Estimates, from a fitted model

Table. ML-estimated thermal conductivity [W/(m K)].
KCaF3 | 4.44
SnSO | 6.6
Li0.03K0.97YW2O8 | 3.08
SnO5 | 3.72
CuGaHg2 | 38.4
ZnSiSb2 | 12.8
Yb3Ga5O12 garnet | 5.9
NaFeTi2O6 | 3.56